Surrogate-model predictions

Compound, Theory, Work of separation [J m⁻²]
Y2C3 (110) grown on Co2MnSn (110), estimated r2SCAN+rVV10, 2.54
Nb2B3 (010) grown on Ag2F (10-10), estimated r2SCAN+rVV10, 3.13
Pm-3m LaB6(111) on Immm Ti3B4(001), estimated r2SCAN+rVV10, 2.51
FeCo (110) grown on Ta2C (10-10), estimated r2SCAN+rVV10, 5.24